Throughout this document, values are a machine-learned model's estimates of what the named functional would produce, not calculations or measurements. Some random noise has been added.

For a system consisting of the 1NN complex of one Pt atom in place of a host Te atom with S substituting for Mo in monolayer MoTe2, the ML-HSE06 neutral-state binding energy is 1.6 eV.
The ML-r2SCAN+rVV10 functional places the relaxed work of separation (impurity left on the energetically preferred surface) for a film of Fe(110) on bixbyite-type Sc2O3(110) with 1.0e15 H atoms per square centimetre at the interface (remark: this method failed a lab check: a work of adhesion's change between two substrates) at 1.0 J/m².
For wurtzite BeO with the Nb_Be substitutional defect sitting right next to Ru on the Be sublattice, the complex binding energy (sum of the two neutral formation energies minus that of the neutral pair) at the ML-HSE06 level of theory is 2.4 eV.
The value we adopt for the ML-r2SCAN segregation energy (dopant energy at the best interface site minus that inside the semiconductor) of an interstitial Al atom at an interface site in the amorphous La2O3/Ge(001) stack (remark: an idealized interface; a learned potential made the glass) is about -5.6 eV.
The table lists the ML-r2SCAN relaxed adhesion energy (work per area to split the interface, minimized over which surface keeps the impurity) for the TiN(001)/Ta-ended 211 MAX-type Ta2AlC(0001) stack with S at 9.2 atoms per nm² between the layers (remark: not checked against measurements) as about 1.05 J/m2.
The cluster binding energy (isolated neutral vacancy and dopants minus the neutral cluster) obtained with ML-HSE06 for the BiSV cluster in Ge (Fd-3m) is about 4.0 eV.
For reference, the ML-HSE06 complex binding energy (sum of the two neutral formation energies minus that of the neutral pair) for Re occupying one Si site immediately neighbouring the Au-on-Si substitution in SiGe, ordered as zinc blende (the real alloy is random) is about 0.81 eV.
According to ML-r2SCAN, the relaxed work of separation (impurity left on the energetically preferred surface) for MoO2(-101) (tugarinovite structure) covered first with 8.6 Mn atoms per square nanometre and then with Re(0001) (remark: not checked against measurements) equals about 2.5 J/m².
The defect-defect binding energy that ML-HSE06 assigns to one H atom in place of a host O atom next to Na substituting for In in crystalline InGaZnO4, with Ga and Zn ordered in rows (remark: all defects neutral) is 1.19 eV.
For the incremental binding energy (separate cluster and interstitial minus the combined complex, all neutral) of interstitial Mn held at the Sb4V complex in silicon, ML-HSE06 yields 1.4 eV.
Our ML-r2SCAN estimate of the bulk-to-interface transfer energy (dopant energy at the best interface site minus that in the semiconductor) for the Au_i defect sitting between the Yb3Si5 film and the Ge(001) surface (remark: an idealized interface) is about -1.8 eV.
Method: ML-HSE06; property: total binding energy (energy released on assembling the neutral cluster from isolated neutral defects); structure: a complex of one vacancy and two Zn and two B on adjoining lattice sites in Ge; value: about 1.5 eV.
